Estimates only: a machine-learned model predicted what each named method would give, and no value below is a calculation or measurement. Some random noise has been added.

Density functional theory with ML-predicted r2SCAN+rVV10 puts the relaxed separation work (lower of the values for leaving the impurity on the film or on the substrate) for the Fe(110)-on-MnP-type NiGe(011) interface carrying 4.7e14 atoms/cm² of C (remark: this method has passed no lab check, and failed one on pairs that react) at 2.5 J/m².
The ML-predicted r2SCAN data give the interfacial work of separation for Cr(110) deposited over 6.1 atoms/nm² of S on Sn-ended 211 MAX-type Zr2SnC(0001) (remark: not checked against measurements) as about 0.2 J/m2.
We report the ML-predicted r2SCAN relaxed work of separation for Pd(111) deposited over 8.3e14 atoms/cm² of O on NbN(001) (rock salt structure) (remark: not checked against measurements) as 0.4 J/m².
For Pd(111) deposited over H at a dose of 4.1e14 cm^-2 on IrO2(101) (rutile structure) (remark: not checked against measurements), the ML-predicted r2SCAN work of separation is 1.6 J/m².
